Learned estimates of DFT results:

Compound & Method & Density [g/cm³] \\
\hline
Si$_{0.73}$Sc$_{0.2}$Ti$_{0.07}$O$_{1.01}$N$_{0.593}$ glass & an ML model of a learned potential & 2.9 \\